Wherever a method is named below, the value is a machine-learned estimate of what it would give, not a calculation or measurement. Some random noise has been added.

Method: ML-predicted HSE06 hybrid DFT; property: pair binding energy (neutral pair from neutral constituents, positive if bound); structure: the Mo$_{i}$–Sc$_{i}$ complex in zinc blende CdTe; value: 1.35 eV.
In ML-predicted HSE06 hybrid DFT, the pairing energy (energy released on pairing) for neutral pair from neutral constituents associated with Ti on Ge's site next to interstitial Li in diamond-cubic Ge (Fd-3m) is 0.7 eV.
When S_i-W_Zn in zinc blende ZnSe (F-43m) is treated with ML-predicted HSE06 hybrid DFT, the Eb (> 0 is attractive) for neutral pair from neutral constituents is about 2.9 eV.
Using ML-predicted HSE06 hybrid DFT, we find that the interstitial detachment energy (cost of moving the added interstitial far from the cluster, all species neutral) for Cu at an interstitial site trapped by the vacancy-centred C3V cluster in diamond cubic silicon is 3.6 eV.
The ML-predicted HSE06 hybrid DFT data give the cumulative binding energy for the BeTe2V complex in diamond-cubic Ge (Fd-3m) (remark: all defects neutral) as 5.3 eV.
If ML-predicted r2SCAN meta-GGA is used for the Hf<sub>5</sub>Ge<sub>3</sub> (Mn5Si3 type)/Si (001) interface with substitutional C on the Si site (remark: an idealized interface), the resulting segregation energy is about -1.0 eV.
Going by ML-predicted r2SCAN meta-GGA, the dopant segregation energy (positive if the dopant prefers the semiconductor interior to every interface site) for Sb on the Si sublattice at the a-Ga<sub>2</sub>O<sub>3</sub>/Si<sub>3</sub>Ge (001) interface (remark: an idealized interface; a learned potential made the glass) should be about -0.51 eV.
In ML-predicted r²SCAN+rVV10, the work of separation (relaxed separated slabs minus the joined interface, per unit area, with the impurity on its preferred side) associated with a layer of Ni (111) on a substrate of ZnTiO<sub>3</sub> (0001) with 1/2 ML of O sandwiched between them (remark: this method failed a lab check: a work of adhesion's change between two substrates) is 0.8 J m⁻².
Using ML-predicted HSE06 hybrid DFT, we find that the binding energy (positive if they attract) (between neutral defects) for interstitial Pd next to substitutional Bi in diamond-cubic germanium is about 0.6 eV.
At the ML-predicted r²SCAN+rVV10 level, the relaxed adhesion energy (work per area to split the interface, minimized over which surface keeps the impurity) for the In (101)/polar orthorhombic hafnia-structured HfO<sub>2</sub> (100) interface after the addition of B at a dose of 7.9e14 cm^-2 (remark: this method failed a lab check: a work of adhesion's change between two substrates) is about 0.61 J m⁻².
With exchange and correlation described by ML-predicted r2SCAN meta-GGA, the segregation energy per dopant atom for Al at a site normally held by Si at the interface that SiGe (110) forms with Nb<sub>3</sub>Ga<sub>2</sub> (remark: an idealized interface) is about -1.1 eV.
The ML-predicted HSE06 hybrid DFT result for the binding energy (positive if bound) for neutral pair from neutral constituents of a defect pair of a sulfur atom occupying a germanium lattice site and an antimony atom occupying a germanium lattice site in zinc blende GeSi (atomically ordered alloy) is 0.4 eV.
Q: What is the ML-predicted HSE06 hybrid DFT binding energy for neutral defects (positive means attraction) for a substitutional In dopant complexed with a substitutional Bi dopant (In_{Ge}–Bi_{Ge}) in α-Ge? A: 1.3 eV.
Checked the ML-predicted r2SCAN meta-GGA interfacial work of separation (both surfaces relaxed, impurity retained by the one that binds it more strongly) for W (110) on SrO-terminated SrTiO<sub>3</sub> (001) with 1/3 ML of Mg where the two meet (remark: not checked against measurements) and got 1.3 J m⁻².
The value we adopt for the ML-predicted HSE06 hybrid DFT pair binding energy (neutral pair from neutral constituents, positive = bound) of the selenium-silver pair (Se_{Ge}–Ag_{i}) in zinc-blende SiGe (No. 216, ordered arrangement of the alloy atoms) is 0.2 eV.
For reference, the ML-predicted HSE06 hybrid DFT interstitial detachment energy (cost of moving the added interstitial far from the cluster, all species neutral) for a cluster of three C substituted next to a vacancy in diamond-cubic germanium (Fd-3m, no. 227) with an extra Na atom between lattice sites attached is about 3.6 eV.
Q: What is the ML-predicted HSE06 hybrid DFT pairing energy for neutral defects (positive = bound) for the Re_{Ge}–B_{i} center in Ge? A: 2.5 eV.
